compound	symmetry	method	K0 [GPa]
EuAl3Fe14Sn2	Im-3m	ML-r2SCAN	116
hexagonal InAuNd	P-62m	ML-r2SCAN	85
monoclinic RuMn3TiP4	P21/m	ML-r2SCAN+rVV10	118
orthorhombic BeLi2O2	Pmma	ML-r2SCAN	108